About these data: all values are estimated by a machine-learned model of the named method and are neither calculated nor measured. Some random noise has been added.

The predicted relaxed separation work for the Pt(111)/Ga-ended Ti2GaC(0001) (211 MAX structure) junction incorporating C impurities at 1.2e15 cm⁻² (remark: this method has passed no lab check, and failed one on pairs that react), using surrogate r2SCAN+rVV10, is 2.0 J/m².
If you need the segregation energy per dopant atom for a single Ru interstitial at an interface site in the Pt/Si(110) stack (remark: an idealized interface), surrogate r2SCAN gives -1.85 eV.
Checked the surrogate r2SCAN relaxed adhesion energy (work per area to split the interface, minimized over which surface keeps the impurity) for Ag(111) on SnO2(100) (rutile structure) with B at an areal density of 11.9 nm^-2 where the two meet (remark: not checked against measurements) and got about 1.06 J/m2.
Using surrogate HSE06, we find that the neutral-state binding energy for a complex of the O interstitial and a single O vacancy at nearest-neighbour separation in Hf0.5Zr0.5O2 in hafnia's polar orthorhombic form, with Hf and Zr in alternate (001) planes is 7.7 eV.
Here the solute segregation energy (energy with the dopant at its preferred interface site less that with it in the semiconductor) for a single F interstitial at the Tm/SiGe(001) interface (remark: an idealized interface) is given by surrogate r2SCAN as -3.23 eV.
